Estimates for ideal, clean interfaces

estimated r²SCAN+rVV10 run on In(001) (I4/mmm) with a TaAs2(10-1) (C2/m) overlayer finished: work of separation = 1.03 J/m²
estimated r²SCAN+rVV10 run on TaIr3(100) (Pm-3m) with a NbN(100) (Fm-3m) overlayer finished: work of separation = 3.79 J/m²
estimated r²SCAN+rVV10 run on Ag2BaSnS4(010) (I222) with a NaYS2(0001) (R-3m) overlayer finished: work of separation = 0.3 J/m²
estimated r²SCAN+rVV10 run on CoB(110) (Pnma) with a W(100) (Im-3m) overlayer finished: work of separation = 5.7 J/m²
estimated r²SCAN+rVV10 run on P63/mmc Nb2GaC(0001) on Pnma NaMgF3(010) (remark: this method failed a lab check: work of separation) finished: work of separation = 0.91 J/m²
estimated r²SCAN+rVV10 run on P4/mmm CoPt(100) on R-3m YOF(0001) (remark: this method failed a lab check: work of separation) finished: work of separation = 0.65 J/m²
estimated r²SCAN+rVV10 run on P63/mmc Ta2GaC(0001) on P-31c Ti3O(0001) finished: work of separation = 5.42 J/m²
estimated r²SCAN+rVV10 run on PdGa(110) (P2_13) with a PrHg(110) (Pm-3m) overlayer finished: work of separation = 2.51 J/m²
estimated r²SCAN+rVV10 run on GeS(100) (Pnma) with an YGe(001) (Cmcm) overlayer (remark: this method failed a lab check: work of separation) finished: work of separation = 0.94 J/m²
estimated r²SCAN+rVV10 run on NdCuS2(001) (P2_1/c) with a WC(10-11) (P-6m2) overlayer (remark: this method failed a lab check: work of separation) finished: work of separation = 2.01 J/m²
estimated r²SCAN+rVV10 run on Fe2O3(0001) (R-3c) with a CuAl2(110) (I4/mcm) overlayer (remark: this method failed a lab check: work of separation) finished: work of separation = 3.01 J/m²
estimated r²SCAN+rVV10 run on P-3m1 PtSe2(0001) on F-43m CuBr(110) (remark: this method failed a lab check: work of separation) finished: work of separation = 0.23 J/m²
estimated r²SCAN+rVV10 run on TbMg(110) (Pm-3m) with a PrPt2(100) (Fd-3m) overlayer finished: work of separation = 2.82 J/m²
estimated r²SCAN+rVV10 run on FeB(110) (Pnma) with a NiB(010) (Cmcm) overlayer finished: work of separation = 2.9 J/m²
estimated r²SCAN+rVV10 run on W(110) (Im-3m) with a Nb3Se4(10-10) (P6_3/m) overlayer finished: work of separation = 2.15 J/m²
estimated r²SCAN+rVV10 run on P6/mmm MgB2(0001) on R-3m KSmS2(0001) (remark: this method failed a lab check: work of separation) finished: work of separation = 0.51 J/m²